# Learned estimates of DFT results for materials that may not exist (not first-principles results)

With ML-r2SCAN with HSE06 band edges, we obtain for Ba vacancy in Ba9Cu2Mn4O14 [C2/m] (in the growth that favours it most) (remark: further charges may be stable) a defect formation enthalpy with the Fermi energy at midgap of 0.85 eV.
With ML-DFT-r2SCAN, we obtain for a ZrCr$_{2}$ contact on Ge (111) an interfacial energy per unit area (γ$_{int}$) of -0.27 J m-2.